A fitted model's guesses

We ran ML-r²SCAN on Fe3MoPt4 in #51 and found that its plasma frequency is 3.57 eV.